Machine-learning estimates, not calculations

According to estimated HSE06, a nearest-neighbor pair of Fe at a Zr site and F at an O site in m-ZrO2 has a complex binding energy for total charge +1 of 0.14 eV.
At the estimated HSE06 level, substitutional Al on the In sublattice paired with Mg at a Ga site in In0.5Ga0.5As, with In and Ga in alternate (001) planes (the real alloy is mostly random) shows a neutral complex dissociation energy of 0 eV.
At the ML-r2SCAN level, migration of interstitial As in HfSiO4 (I41/amd) (zircon-type, charge +1) shows a hopping barrier for long-range diffusion of 0.73 eV.
At the estimated HSE06 level, a single P atom replacing In paired with substitutional Y on the In site at nearest-neighbour distance in bixbyite In2O3 shows a binding energy with the Fermi level at the conduction band's bottom of 0.32 eV.
At the surrogate r2SCAN level, Ni atom at an interstitial site, q = +1 in SiC (3C) shows a migration enthalpy of 1.85 eV.
According to ML-HSE06, a sulfur atom occupying an oxygen site next to a vacant beryllium site in wurtzite BeO (remark: shallow levels aren't counted) has a transition level for 0/-1 relative to the VBM of 3.58 eV.
According to ML-predicted HSE06, N substituting for O and Fe on the Mg sublattice side by side in rock-salt MgO (remark: shallow levels aren't counted) has a E_C − ε(+2/+1) of 6.17 eV.
According to ML-predicted HSE06, an interstitial Ni atom as a nearest neighbour of the Zr-on-Al substitution in theta-Al2O3 has a binding energy with pair and constituents neutral of 0.73 eV.
At the surrogate HSE06 level, a nearest-neighbor pair of Si in place of one Ce atom and Lu replacing a Ce atom in ceria (CeO2) (Fm-3m) (remark: shallow levels aren't counted) shows a thermodynamic 0/-1 level above the valence band of 0.97 eV.
According to ML-predicted HSE06, a complex of I on the S site and interstitial O in zinc-blende ZnS has a binding energy (positive if they attract) (I_S(+1) + O_i(-2) → I_S–O_i(-1)) of 1.24 eV.
According to ML-HSE06, the N_O-N_i pair in monoclinic HfO2 (remark: shallow levels aren't counted) has a CBM-referenced depth of ε(+1/0) of 3.27 eV.
At the ML-predicted HSE06 level, the As_N-Nb_Al complex in wurtzite AlN (P63mc) shows an equilibrium binding energy at the conduction band's bottom of 0.98 eV.
At the ML-estimated HSE06 level, one Zr atom in place of a host Si atom adjacent to Mn at an interstitial site in β-Si3N4 (remark: shallow levels aren't counted) shows a location of ε(-1/-2) above the valence band edge of 5.13 eV.
According to ML-predicted HSE06, a complex of Hf in place of one Ga atom and an extra, interstitial Mn atom in wurtzite GaN (P63mc) has a binding energy of the pair in charge state +2 of -0.25 eV.
At the surrogate HSE06 level, Sb on Si's site next to interstitial Cr in diamond cubic Si (Fd-3m) shows a Fermi-level-dependent binding energy at the valence band's top of -0.36 eV.
According to ML-predicted HSE06, the interstitial Sn atom, q = +2 in CaF2 (Fm-3m) (fluorite-type) has an activation energy for migration of 1.69 eV.
According to surrogate HSE06, the C_Si-Y_Si complex in quartz (SiO2) (P3221) (remark: shallow levels aren't counted) has a 0/-1 charge-state transition energy above the VBM of 2.38 eV.
At the estimated HSE06 level, In on Ge's site next to interstitial Ni in quartz-type GeO2 (remark: shallow levels aren't counted) shows a ε(+1/0) referenced to the valence band edge of 3.14 eV.
According to ML-predicted HSE06, the Na interstitial next to the Mn_Zn substitutional defect in sphalerite ZnSe (remark: shallow levels aren't counted) has a location of ε(+1/0) above the valence band edge of 1.44 eV.
According to ML-HSE06, substitutional As on the Zn sublattice paired with a Fe interstitial in InGaZnO4 (P2/m) (an ordered alloy) (remark: shallow levels aren't counted) has a transition level below conduction band (+2/+1) of 0.64 eV.
At the ML-HSE06 level, the Be_B-Fe_B pair in cubic BN shows a binding energy for Be_B(-1) + Fe_B(0) → Be_B–Fe_B(-1) of 0.08 eV.
According to ML-HSE06, a nearest-neighbor pair of a F_i interstitial and Ba at a Hf site in HfZrO4 (Pc) (an ordered alloy) (remark: shallow levels aren't counted) has an energy of the -1/-3 transition above the valence band top of 1.98 eV.
At the ML-HSE06 level, K on the Si sublattice immediately neighbouring the F_i defect in SiGe, ordered as zinc blende (the real alloy is random) shows a binding energy (attraction positive) for K_Si(-1) + F_i(-1) → K_Si–F_i(-2) of 0.82 eV.
According to ML-estimated HSE06, a complex of the Fe-on-Sc substitution and the La-on-Sc substitution at nearest-neighbour separation in bixbyite Sc2O3 has a stabilization energy of the pair in Fe_Sc(+1) + La_Sc(0) → Fe_Sc–La_Sc(+1) of 0.35 eV.
At the ML-estimated HSE06 level, the nearest-neighbour pair of N at a site normally held by As and one Ni atom in place of a host Al atom in zinc-blende AlAs (F-43m) shows a binding energy (attraction positive) for N_As(0) + Ni_Al(0) → N_As–Ni_Al(0) of 0.16 eV.
According to estimated HSE06, Al on In's site next to Sn on In's site in zinc-blende InP has a binding energy with pair and constituents neutral of -0.02 eV.
According to estimated HSE06, the B-on-La substitution immediately neighbouring substitutional Li on the La site in hexagonal La2O3 (P-3m1) has a defect-pair binding energy for B_La(+1) + Li_La(+1) → B_La–Li_La(+2) of 0.88 eV.
According to surrogate HSE06, a nearest-neighbor pair of a zirconium atom occupying a gallium site and substitutional zirconium on the gallium sublattice in zinc-blende GaAs has a binding energy associated with Zr_Ga(+1) + Zr_Ga(+1) + e⁻ → Zr_Ga–Zr_Ga(+1) of -0.14 eV.
According to surrogate HSE06, one C atom in place of a host Zn atom in the first coordination shell of P occupying one Zn site in zincite (ZnO) (remark: shallow levels aren't counted) has a +5/+3 charge-state transition energy above the VBM of 0.91 eV.
According to ML-HSE06, a vacant B site beside a Ta atom occupying a B site in zinc-blende BAs (remark: shallow levels aren't counted) has a transition level above valence band (+1/0) of 0.38 eV.
According to estimated HSE06, interstitial Fe diffusion in LiTaO3 (R3c) (rhombohedral, charge +2) has a rate-limiting migration barrier of 1.77 eV.
At the surrogate HSE06 level, a nearest-neighbor pair of interstitial O and an extra, interstitial N atom in Ge-I (remark: shallow levels aren't counted) shows a location of ε(0/-1) above the valence band edge of 0.62 eV.